Estimated by a model fitted to DFT

We ran ML-estimated r²SCAN+rVV10 on NaYS2(0001) (R-3m) with a Co2AlSi2(0001) (P-3m1) overlayer (remark: this method failed a lab check: work of separation) and found that its separation work is 0.55 J/m². When Pm-3m LuMg(111) on F-43m YNiSb(100) is calculated with ML-estimated r²SCAN+rVV10 (remark: this method failed a lab check: work of separation), the separation work is 2.39 J/m². We ran ML-estimated r²SCAN+rVV10 on ScGe(001) (Cmcm) with a PrMg2(110) (Fd-3m) overlayer and found that its separation work is 1.95 J/m². When ErSb(100) (Fm-3m) with an Al(110) (Fm-3m) overlayer is calculated with ML-estimated r²SCAN+rVV10, the separation work is 1.05 J/m². When Mo2N(101) (I41/amd) with a MoN(11-20) (P63mc) overlayer is calculated with ML-estimated r²SCAN+rVV10, the separation work is 4.63 J/m². When TaSb2(10-1) (C2/m) with a NbTe2(20-1) (C2/m) overlayer is calculated with ML-estimated r²SCAN+rVV10, the separation work is 0.5 J/m². We ran ML-estimated r²SCAN+rVV10 on Ba2ZnN2(001) (I4/mmm) with a Ni3Se2(10-11) (R32) overlayer (remark: this method failed a lab check: work of separation) and found that its separation work is 0.94 J/m². When Hf5Ge3(0001) (P63/mcm) with an As(0001) (R-3m) overlayer is calculated with ML-estimated r²SCAN+rVV10, the separation work is 2.6 J/m². We ran ML-estimated r²SCAN+rVV10 on Al2O3(0001) (R-3c) with an YSi2(11-20) (P6/mmm) overlayer (remark: this method failed a lab check: work of separation) and found that its separation work is 1.33 J/m². We ran ML-estimated r²SCAN+rVV10 on Bi2O2Se(112) (I4/mmm) with a VNi3(101) (I4/mmm) overlayer (remark: this method failed a lab check: work of separation) and found that its separation work is 3.13 J/m². When HfO2(001) (P42/nmc) with an Au(100) (Fm-3m) overlayer is calculated with ML-estimated r²SCAN+rVV10 (remark: this method failed a lab check: work of separation), the separation work is 0.66 J/m². We ran ML-estimated r²SCAN+rVV10 on YSi2(001) (I41/amd) with a TiAl(110) (P4/mmm) overlayer and found that its separation work is 3.65 J/m². When K3As(10-10) (P63/mmc) with an Ag(100) (Fm-3m) overlayer is calculated with ML-estimated r²SCAN+rVV10 (remark: this method failed a lab check: work of separation), the separation work is 0.59 J/m². When W(110) on Re-terminated ReB2(0001) is calculated with ML-estimated r²SCAN+rVV10 (remark: this method has passed no lab check, and failed one on pairs that react), the ideal work of separation (W_sep) is 6.91 J/m². We ran ML-estimated r²SCAN+rVV10 on 6H SiC(0001)B with a Zn2SnO4(011) (Imma) [spinel (111)] overlayer and found that its separation work is 3.67 J/m². We ran ML-estimated r²SCAN+rVV10 on Au(111) (Fm-3m) with a Nb2C(100) (Pnma) overlayer and found that its separation work is 3.31 J/m². We ran ML-estimated r²SCAN+rVV10 on SrTl(100) (Pm-3m) with a MgB2(10-10) (P6/mmm) overlayer and found that its separation work is 1.97 J/m². We ran ML-estimated r²SCAN+rVV10 on ScTaO4(110) (P2/c) with a RuAl(110) (Pm-3m) overlayer (remark: this method failed a lab check: work of separation) and found that its separation work is 1.3 J/m². We ran ML-estimated r²SCAN+rVV10 on Rb2TeCl6(110) (Fm-3m) with an Al(111) (Fm-3m) overlayer (remark: this method failed a lab check: work of separation) and found that its separation work is 0.27 J/m². When SnSb2Te4(0001) (R-3m) with a TmAu(111) (Pm-3m) overlayer is calculated with ML-estimated r²SCAN+rVV10 (remark: this method failed a lab check: work of separation), the separation work is 1.96 J/m². We ran ML-estimated r²SCAN+rVV10 on AlN(11-20) (P63mc) with a CaPtO3(110) (Cmcm) overlayer and found that its separation work is 2.47 J/m². We ran ML-estimated r²SCAN+rVV10 on YRh2(111) (Fd-3m) with a TiW(110) (Fd-3m) [bcc (110)] overlayer and found that its separation work is 3.64 J/m². We ran ML-estimated r²SCAN+rVV10 on Y4C5(010) (Pbam) with a Pd20Te7(11-20) (R-3) overlayer and found that its separation work is 3.04 J/m². We ran ML-estimated r²SCAN+rVV10 on ZrB2(10-11) (P6/mmm) with a Ta3B2(110) (P4/mbm) overlayer and found that its separation work is 4.92 J/m².